Predictions of a model fitted to DFT for materials that may not exist.

We ran ML-r2SCAN with HSE06 band edges on a MoP/GaN(0001) stack (remark: this method failed a lab check) and found that its n-type Schottky barrier is 0.99 eV.

When CaMg6O(AsO4)4 (R-3m) is calculated with ML-DFT (r2SCAN), the static ε_r is 9.1.

When SrSnO3/Ba0.5Sr0.5TiO3, strained to LaScO3 (001) is calculated with an ML model of a dielectric-dependent hybrid with spin–orbit coupling (remark: this method failed a lab check), the E_v(SrSnO3) - E_v(Ba0.5Sr0.5TiO3) is -0.99 eV.

We ran ML-DFT (r2SCAN) on La2PtGa (Amm2) and found that its formation energy is -0.92 eV per atom.

When Cu2ZnHfS4 (I-42m) is calculated with ML-DFT (r2SCAN), the static ε_r is 9.7.

When Ir(001) deposited on MgCO3(10−14) is calculated with ML-r2SCAN+rVV10 with HSE06 band edges, the n-type Schottky barrier is 3.31 eV.

We ran an ML model of a dielectric-dependent hybrid with spin–orbit coupling on SrTiO3/CaHfO3, strained to KNbO3 (001) (remark: this method failed a lab check) and found that its E_v(SrTiO3) - E_v(CaHfO3) is 0.74 eV.

When Ba4Ag2N (I4/mmm) is calculated with ML-DFT (r2SCAN), the K_0 is 24.9 GPa.

When a neutral calcium vacancy defect in Li3Ca3Mg3Al2As7 (P21) (in the calcium-rich limit) is calculated with ML-r2SCAN+rVV10, the formation energy is 4.69 eV.

When amorphous Si0.57Pb0.35W0.08O1.73 is calculated with ML-r2SCAN with HSE06's shift (remark: a learned potential made the glass; this method failed a lab check), the estimated E_Tauc is 4.26 eV.

When the (10-1) surface of Ba2Ca2P3 (C2/m) is calculated with ML-r2SCAN+rVV10, the surface energy σ is 0.70 J m⁻².

When a (13-1)-oriented surface of Na6MgLaAl3SnO12 (C2) is calculated with ML-DFT (r2SCAN), the surface energy σ is 1.00 J m⁻².

We ran ML-r2SCAN and HSE06 on LuP2O2N3 (C2221) and found that its static ε_r is 10.8.

When the monoclinic Gd3BiO3(100)/tetragonal LuPO4(100) heterojunction is calculated with ML-r2SCAN+rVV10 with HSE06 band edges (remark: 4f levels left out), the E_v(Gd3BiO3) - E_v(LuPO4) is 5.98 eV.

When amorphous Co51Nb25Ta24 oxide is calculated with ML-DFT (r2SCAN) (remark: a learned potential made the glass), the static relative permittivity is 17.5.

When Ni(111) deposited on Sc2Si2O7(110) is calculated with ML-r2SCAN+rVV10 (remark: this method failed a lab check), the interfacial work of separation is 1.06 J m⁻².

When selenium on the zirconium site in ZrSeS (P-6m2) is calculated with ML-r2SCAN+rVV10 with HSE06 band edges (remark: further charges may be stable), the acceptor level (0/-1) above E_v is 0.84 eV.

We ran ML-r2SCAN+U+rVV10 on RbHg2MnCl8 (P-1) (remark: without LO-TO splitting) and found that its maximum zone-center phonon frequency (no LO-TO splitting) is 342 1/cm.

We ran ML-r2SCAN+rVV10 on amorphous Hf61Al31Lu8 oxide (remark: a learned potential made the glass) and found that its Young's modulus is 150 GPa.

We ran ML-HSE06 with spin–orbit coupling on MgS0.625Se0.125Te0.25/AlAsSb (Sb content 68.75%), strained to InP (001) (remark: this method failed a lab check) and found that its E_v(MgS0.625Se0.125Te0.25) - E_v(AlAs0.3125Sb0.6875) is -1.67 eV.

We ran ML-r2SCAN+rVV10 on a (11-1)-oriented surface of HgTeS2 (P21/c) and found that its ionization energy is 5.52 eV.

When amorphous Hf0.81Y0.12La0.07OxNy (N/(N+O) = 0.32) is calculated with ML-r2SCAN+rVV10 (remark: a learned potential made the glass), the volumetric mass density is 9.02 g cm⁻³.

We ran ML-DFT (r2SCAN) on EuCo2Si2 (I4/mmm) and found that its estimated band gap is 0.00 eV.

We ran ML-r2SCAN+U on LiAc3Cr2O9 (P63) (at 300 kelvin) and found that its isotopically pure lattice thermal conductivity is 2.28 W/m-K.

When trichromium tetroxide (Pbcm) is calculated with ML-hybrid DFT (HSE06), the optical permittivity ε_opt is 5.63.

We ran ML-r2SCAN+rVV10 on amorphous In12Sb34Si30Te24 (remark: a learned potential made the glass) and found that its Young's modulus is 37.2 GPa.

When a PtSn/GaP(100) stack is calculated with ML-r2SCAN with HSE06 band edges (remark: this method failed a lab check), the n-type Schottky barrier is 1.35 eV.

We ran an ML model of a dielectric-dependent hybrid with spin–orbit coupling on LaAl0.75Lu0.25O3/KNbO3, strained to PbSnO3 (001) (remark: this method failed a lab check) and found that its E_v(LaAl0.75Lu0.25O3) - E_v(KNbO3) is -0.05 eV.

We ran ML-HSE06 on a learned potential's paths on migration of the germanium vacancy in Po12Ge3Bi6Te4Pb4 (P21/c) (ion charge: 2, path: the easiest) and found that its migration energy barrier is 1.72 eV.

We ran ML-DFT (r2SCAN) on a neutral gold vacancy defect in Cu3Si5Sn2Au4 (Pmm2) (in the gold-rich limit) and found that its formation energy is 0.88 eV.

When fluorine on the oxygen site in In6TeO12 (R-3) is calculated with ML-hybrid DFT (HSE06) (remark: further charges may be stable), the donor level (+1/0) above E_v is 2.91 eV.

When C3H8AgN5O2 (P21) (at 300 kelvin) is calculated with ML-DFT (r2SCAN), the isotopically pure lattice thermal conductivity is 1.03 W/m-K.